Task: estimate the ML-DFT-r2SCAN result for the (211) tetragonal V$_{3}$Nb$_{2}$Se$_{3}$ surface (I4cm).
Answer: surface energy 1.08 J/m²

Q: What does ML-r2SCAN+rVV10 with HSE06 band edges give for Rh(111) on SrF2(110) (fluorite structure)?
A: The electron barrier is 4.37 eV.

Task: estimate the ML-r2SCAN+rVV10 result for Li3Nb7S20 (P4/nmm).
Answer: plasma frequency 1.85 eV

Task: estimate the ML-r2SCAN with HSE06 band edges result for a Cu vacancy (VCu) in monoclinic GaMgCuS$_{3}$ (Cm) (under the most favorable growth conditions for the defect) (remark: further charges may be stable).
Answer: formation energy with Fermi level in mid gap -0.14 eV

Q: What does ML-r2SCAN with HSE06 band edges give for N replacing O (NO) in orthorhombic SrB$_{2}$O$_{4}$ (Pbcn) (remark: further charges may be stable)?
A: The transition level above valence band (+1/0) is 0.64 eV.

Task: estimate the ML-DFT-r2SCAN result for the Al–Ga exchange defect in triclinic AlGa$_{3}$As$_{4}$ (P-1) (charge: 0).
Answer: energy to exchange two nearby atoms -0.04 eV

Task: estimate the ML-r2SCAN+rVV10 result for Hf5RuSb3 (P63/mcm).
Answer: formation energy -0.54 eV per atom

Q: What does ML-DFT-r2SCAN give for amorphous 35.9Al$_{2}$O$_{3}$-62.1SiO$_{2}$-2.1La$_{2}$O$_{3}$ (mol%) (remark: a learned potential made the glass)?
A: The estimated gap with tail states is 4.33 eV.

Task: estimate the ML-DFT-r2SCAN result for a film of AgSc on a-ZrO$_{2}$ (remark: a learned potential made the glass).
Answer: unrelaxed work of separation 3.80 J/m²

Task: estimate the ML-r2SCAN with HSE06 band edges result for AlGaSb$_{2}$(001) with a ScCu overlayer (remark: this method failed a lab check).
Answer: electron barrier 0.23 eV

Q: What does ML-r2SCAN+rVV10 give for P21/m Bi2In4S9(100) on R-3m CsICl2(01-12) (remark: this method failed a lab check)?
A: The work of separation is 0.25 J/m².

Task: estimate the ML-r2SCAN+rVV10 result for trigonal AlGaS$_{3}$ (P321).
Answer: shear modulus 23.9 GPa